Neural-network predictions for known or invented materials:

According to ML-DFT-r2SCAN, Zr2IrSn (P21/m) has a plasma frequency of 3.4 eV. According to ML-r2SCAN+rVV10 with HSE06 band edges, a post-perovskite CaPtO₃(110)/hexagonal BN(0001) junction has a valence offset (film less substrate) of 0.5 eV. According to ML-r2SCAN+rVV10, two-layer SrI₂ (remark: this method failed a lab check) has a work of separation of 0.18 J/m². At the ML-DFT-r2SCAN level, Cu3 Mn5 Ta2 (Cm) shows a predicted band gap of 0.0 eV. At the ML-RPBE level, the barium metagermanate (001) surface (P1̄) shows an adsorption energy of S by RPBE of 1.2 eV. At the ML-DFT-r2SCAN level, SnBiIr (Pbam) shows a shear modulus of 48 GPa. At the ML-DFT-r2SCAN level, Bi5 Cu6 Pd6 Se10 (Pnma) shows a shear modulus of 23 GPa. According to ML-DFT-r2SCAN, Cu3 Ga4 Sr2 Zn1 (P4̄m2) has a plasma frequency of 5.5 eV.